A fitted model's guesses for possibly hypothetical materials (not first-principles results).

[ML-r2SCAN meta-GGA] crystalline Fe in contact with a-ZrO2, with 7 interfacial O atoms per nm² (remark: a learned potential made the glass; this method failed a lab check): effective gate work function φm,eff = 4.85 eV
[ML-r2SCAN meta-GGA] (Ac,Sr)Ox-inserted amorphous SiO2/HfO2 (inserted cations: 50% Ac, 50% Sr) (remark: a learned potential made the glass; this method failed a lab check; the HfO2 is largely crystalline): gate threshold voltage shift = -0.920 V
[ML-HSE06 hybrid DFT] Zn2MnIrO6 (R3): predicted band gap = 0.68 eV
[ML-r²SCAN+U] B4Cl32CuLi23 (C2/m): rigidity modulus = 13.1 GPa
[ML-r²SCAN+rVV10] FOTe (R-3m): predicted band gap = 0.19 eV
[ML-r²SCAN+rVV10 with HSE06 band edges] CdF2(111) [Fm-3m] on a WS2(0001) [P6_3/mmc] substrate: valence-band edge of CdF2 above that of WS2 = -3.91 eV
[ML-r²SCAN+rVV10] amorphous zirconium-hydrogen (69 at.% Zr and 31 at.% H, 1.435 g/cc) (remark: a learned potential made the glass): formation energy relative to the pure elements = -0.24 eV/atom
[ML-r²SCAN+rVV10] I41/amd Sn(101) on I4/mmm Ca4Sb2O(001) (remark: this method failed a lab check): separation work = 0.73 J/m^2